CTa₄V₂ (P4₂/mnm)
functional: ML-r2SCAN
density of states at the Fermi level: 0.66 per eV per atom

HfZn₃Zr₂ (P3̄m1)
functional: ML-r2SCAN
density of states at the Fermi level: 0.205 per eV per atom